Estimated by a model fitted to DFT

compound, method, remark, work of separation [J m⁻²]
InGaP2(100) (P-4m2) [zincblende (110)]/PdSe2(001) (Pbca) interface, estimated r²SCAN+rVV10, -, 0.45
PtIn2(110) (Fm-3m)/FePd(101) (P4/mmm) interface, estimated r²SCAN+rVV10, -, 2.61
NiSi(001) (Pnma)/TbMg(100) (Pm-3m) interface, estimated r²SCAN+rVV10, -, 3.36
Pnma YF3(010) on I-42d ZnGeP2(110), estimated r²SCAN+rVV10, -, 0.28
SrTl(110) (Pm-3m)/ZnSnP2(101) (I-42d) interface, estimated r²SCAN+rVV10, this method failed a lab check: work of separation, 1.36
PdSi(011) (Pnma)/Gd3GaO6(110) (Cmc21) interface, estimated r²SCAN+rVV10, this method failed a lab check: work of separation, 1.47
Ce(001) in contact with ε-TaN-structured TaN(11−20), estimated r²SCAN+rVV10, "this method has passed no lab check, and failed one on pairs that react", 3.03
Cd(0001) in contact with YVO4(100), estimated r²SCAN+rVV10, this method failed a lab check: a work of adhesion's change between two substrates, 0.44
CoPt(001) (P4/mmm)/ThNi2(10-11) (P6/mmm) interface, estimated r²SCAN+rVV10, -, 4.12
P-6m2 WN(0001) on P6/mmm NbAu2(10-11), estimated r²SCAN+rVV10, -, 4.68
Fm-3m Li2Te(110) on R-3m KLaTe2(10-14), estimated r²SCAN+rVV10, -, 0.53
Tl(0001) in contact with Si-terminated Ti3SiC2(0001), estimated r²SCAN+rVV10, "this method has passed no lab check, and failed one on pairs that react", 1.31
TaSi2(0001) (P6422)/TbMg(110) (Pm-3m) interface, estimated r²SCAN+rVV10, -, 2.74
TaO2(100) (P42/mnm)/TiTe2(0001) (P-3m1) interface, estimated r²SCAN+rVV10, -, 0.29
CuAu(101) (P4/mmm)/BiI3(0001) (R-3) interface, estimated r²SCAN+rVV10, this method failed a lab check: work of separation, 0.54
P63/mmc Hf(0001) on P63/mmc AuSn(0001), estimated r²SCAN+rVV10, -, 3.36